Surrogate-model predictions

| formula | space group | system | theory | remark | result |
|---|---|---|---|---|---|
| cubic BN | - | Nb on B's site next to interstitial Cl | ML-estimated HSE06 | shallow levels aren't counted | ε(+3/+2) above the valence band maximum 1.72 eV |
| beta-Ga2O3 | - | nearest-neighbour configuration of the Sc_Ga substitutional defect and the C_O substitutional defect | ML-estimated HSE06 | shallow levels aren't counted | ε(+3/+2) − E_V 2.23 eV |
| monoclinic HfO2 | - | B on Hf's site next to Lu on Hf's site | surrogate HSE06 | shallow levels aren't counted | transition level for -2/-3 relative to the VBM 5.5 eV |
| sinoite (Si2N2O) | - | S on N's site next to interstitial H | ML-predicted HSE06 | shallow levels aren't counted | 0/-2 thermodynamic level (from VBM) 5.98 eV |
| zinc-blende CdTe | - | Sn substituting for Cd adjacent to interstitial Cd | ML-HSE06 | shallow levels aren't counted | transition level above valence band (+2/0) 1.38 eV |
| wurtzite AlN | P63mc | Fe_Al-N_i complex | estimated HSE06 | shallow levels aren't counted | +2/+1 level relative to the VBM 0.51 eV |
| diamond cubic Si | - | Pd on Si's site next to Sb on Si's site | ML-HSE06 | shallow levels aren't counted | 0/-1 level relative to the VBM 1.01 eV |
| β-Si3N4 | P63/m | Mg on Si's site next to interstitial Fe | surrogate HSE06 | shallow levels aren't counted | transition level above valence band (-1/-2) 4.55 eV |
| 3C-SiC | F-43m | Sn on Si's site next to interstitial Mn | ML-HSE06 | shallow levels aren't counted | transition level for +1/0 relative to the VBM 1.8 eV |
| wurtzite ZnO | P63mc | complex of Al substituting for Zn and a C_O substitution | ML-predicted HSE06 | shallow levels aren't counted | transition level for +1/0 relative to the VBM 1.19 eV |
| wurtzite GaN | - | C on N's site next to Si on N's site | surrogate HSE06 | shallow levels aren't counted | location of ε(-1/-2) above the valence band edge 2.26 eV |
| zinc-blende GaAs | - | interstitial vanadium adjacent to Ga-site Ta | ML-estimated HSE06 | shallow levels aren't counted | (+1/0) charge transition level above the VBM 1.12 eV |